According to ML-DFT-r2SCAN, a (01-12)-oriented rhombohedral PdK6Ge2 surface [R-3m] has an E_vac − EF of 1.9 eV. According to ML-DFT-r2SCAN, Ga2SiSe [I-42d] has a lattice contribution to the thermal conductivity at room temperature (directional average, single isotope per element, r2SCAN + BTE) of 12 W m⁻¹ K⁻¹.